Estimated by a model fitted to DFT

When Ag on La's site next to N on O's site in rhombohedral LaAlO3 (R-3c) is calculated with estimated DFT-HSE06 (remark: shallow levels aren't counted), the transition level ε(+4/+3) measured from the VBM is 0.09 eV. We ran estimated DFT-HSE06 on an aluminum–nitrogen defect pair (Al_Ge–N_i) in diamond-cubic Ge (remark: shallow levels aren't counted) and found that its transition level ε(0/-1) measured from the VBM is 0.72 eV. We ran ML-DFT-HSE06 on an indium–strontium defect pair (InZr–SrZr) in monoclinic ZrO2 (remark: shallow levels aren't counted) and found that its transition level ε(-1/-3) measured from the VBM is 1.75 eV. We ran ML-estimated DFT-HSE06 on K on Hf's site next to Mg on Hf's site in monoclinic HfO2 (P21/c) (remark: shallow levels aren't counted) and found that its transition level ε(-4/-5) measured from the VBM is 2.79 eV. When Cl on O's site next to Sr on Al's site in θ-Al2O3 (C2/m) is calculated with surrogate DFT-HSE06 (remark: shallow levels aren't counted), the transition level ε(+2/+1) measured from the VBM is 0.37 eV. When a magnesium–selenium defect pair (MgZn–SeS) in zinc-blende ZnS (F-43m) is calculated with estimated DFT-HSE06 (remark: shallow levels aren't counted), the transition level ε(+1/0) measured from the VBM is 0.23 eV. We ran ML-DFT-HSE06 on a boron–scandium defect pair (BC–ScC) in zinc-blende SiC (remark: shallow levels aren't counted) and found that its transition level ε(0/-1) measured from the VBM is 1.7 eV. We ran surrogate DFT-HSE06 on Nb on Hf's site next to Y on Si's site in HfSiO4 (I41/amd) (remark: shallow levels aren't counted) and found that its transition level ε(-2/-3) measured from the VBM is 7.12 eV. We ran ML-predicted DFT-HSE06 on La on Ga's site next to Mg on Ga's site in wurtzite GaN (P63mc) (remark: shallow levels aren't counted) and found that its transition level ε(0/-1) measured from the VBM is 0.8 eV. When a boron–tungsten defect pair (BGa–WGa) in beta-Ga2O3 is calculated with surrogate DFT-HSE06 (remark: shallow levels aren't counted), the transition level ε(+1/0) measured from the VBM is 3.59 eV. We ran ML-estimated DFT-HSE06 on Ba on Si's site next to Sc on Si's site in beta-Si3N4 (P63/m) (remark: shallow levels aren't counted) and found that its transition level ε(-2/-3) measured from the VBM is 3.11 eV. When a zinc–nitrogen defect pair (Zn_Ge–N_i) in tetragonal GeO2 is calculated with ML-DFT-HSE06 (remark: shallow levels aren't counted), the transition level ε(-2/-3) measured from the VBM is 3.69 eV. We ran surrogate DFT-HSE06 on Al on Y's site next to La on Y's site in cubic Y2O3 (Ia-3) (remark: shallow levels aren't counted) and found that its transition level ε(+1/0) measured from the VBM is 0.89 eV. We ran surrogate DFT-HSE06 on a vacancy–nickel defect pair (Va_Zn–Ni_i) in wurtzite ZnO (P6_3mc) (remark: shallow levels aren't counted) and found that its transition level ε(0/-1) measured from the VBM is 1.85 eV. When a sodium–oxygen defect pair (NaSi–ON) in sinoite (Si2N2O) is calculated with ML-DFT-HSE06 (remark: shallow levels aren't counted), the transition level ε(0/-1) measured from the VBM is 1.85 eV. We ran ML-estimated DFT-HSE06 on an antimony–oxygen defect pair (Sb_Ca–O_i) in fluorite CaF2 (remark: shallow levels aren't counted) and found that its transition level ε(+2/+1) measured from the VBM is 0.95 eV. When a titanium–vacancy defect pair (TiCe–VCe) in ceria (CeO2) is calculated with ML-estimated DFT-HSE06 (remark: shallow levels aren't counted), the transition level ε(+1/0) measured from the VBM is 0.95 eV. We ran estimated DFT-HSE06 on N on Ge's site next to Ru on Ge's site in zinc-blende SiGe (F-43m) (an ordered alloy) (remark: shallow levels aren't counted) and found that its transition level ε(0/-1) measured from the VBM is 0.86 eV. We ran surrogate DFT-HSE06 on La on In's site next to interstitial F in zinc-blende InP (F-43m) (remark: shallow levels aren't counted) and found that its transition level ε(+1/-1) measured from the VBM is 0.3 eV. We ran estimated DFT-HSE06 on a germanium–lithium defect pair (GeCu–LiCu) in cuprite (Cu2O) (remark: shallow levels aren't counted) and found that its transition level ε(0/-1) measured from the VBM is 1.91 eV. We ran surrogate DFT-HSE06 on Na on Ga's site next to Zn on Ga's site in zinc-blende GaSb (F-43m) (remark: shallow levels aren't counted) and found that its transition level ε(-1/-2) measured from the VBM is 0.27 eV. We ran ML-DFT-HSE06 on a magnesium–nitrogen defect pair (Mg_La–N_i) in A-type La2O3 (remark: shallow levels aren't counted) and found that its transition level ε(+2/+1) measured from the VBM is 1.69 eV. We ran ML-predicted DFT-HSE06 on a calcium–phosphorus defect pair (CaTi–PTi) in tetragonal SrTiO3 (I4/mcm) (remark: shallow levels aren't counted) and found that its transition level ε(+1/-1) measured from the VBM is 0.87 eV. We ran ML-predicted DFT-HSE06 on a fluorine–sodium defect pair (F_O–Na_i) in alpha-quartz SiO2 (P3_221) (remark: shallow levels aren't counted) and found that its transition level ε(0/-2) measured from the VBM is 7.59 eV. We ran ML-estimated DFT-HSE06 on a phosphorus–tantalum defect pair (PIn–TaGa) in CuAu-I ordered InGaAs2 (P-4m2) (modeled as an ordered alloy) (remark: shallow levels aren't counted) and found that its transition level ε(+2/+1) measured from the VBM is 0.44 eV. We ran estimated DFT-HSE06 on Si on Be's site next to a vacancy of Be in wurtzite BeO (P63mc) (remark: shallow levels aren't counted) and found that its transition level ε(+1/0) measured from the VBM is 1.27 eV. When As on N's site next to interstitial Li in h-BN (P63/mmc) is calculated with ML-DFT-HSE06 (remark: shallow levels aren't counted), the transition level ε(0/-1) measured from the VBM is 4.81 eV. We ran ML-DFT-HSE06 on a sodium–sulfur defect pair (NaMg–SO) in rock-salt MgO (remark: shallow levels aren't counted) and found that its transition level ε(+3/+1) measured from the VBM is 0.68 eV. When Sc on Zr's site next to interstitial Cl in ZrSiO4 (I41/amd) is calculated with ML-estimated DFT-HSE06 (remark: shallow levels aren't counted), the transition level ε(-1/-2) measured from the VBM is 4.4 eV. We ran surrogate DFT-HSE06 on an arsenic–oxygen defect pair (AsSe–OSe) in 2H-WSe2 (remark: shallow levels aren't counted) and found that its transition level ε(0/-1) measured from the VBM is 0.19 eV. We ran ML-estimated DFT-HSE06 on a calcium–iodine defect pair (CaSc–IO) in cubic Sc2O3 (Ia-3) (remark: shallow levels aren't counted) and found that its transition level ε(0/-2) measured from the VBM is 5.28 eV. When Cl on As's site next to Hf on B's site in cubic BAs (F-43m) is calculated with ML-predicted DFT-HSE06 (remark: shallow levels aren't counted), the transition level ε(+1/0) measured from the VBM is 1.63 eV.